Output of a DFT surrogate for possibly hypothetical materials (not calculations):

Calculations on tetragonal Al2As2Sn in P4/mbm with ML-DFT (r2SCAN) yield a speed of sound (longitudinal) of 4.52 km/s.
With ML-DFT (r2SCAN), we obtain for orthorhombic HoAuSi in Pnma a speed of sound (longitudinal) of 4.27 km/s.